Machine-learning estimates, not calculations

monoclinic HfO2, nearest-neighbour pair of B on the Hf sublattice and Mo substituting for Hf; ML-predicted HSE06 (remark: shallow levels aren't counted); -1/-2 ionization level above the VBM: 4.72 eV